Estimates from a network trained on simulations:

We ran ML-r2SCAN on Si (110) with a Cu2As overlayer and found that its specific interface energy γi is 0.47 J/m^2.
When InGaP2 (001) with a RhSi overlayer is calculated with ML-r2SCAN, the specific interface energy γi is 1.19 J/m^2.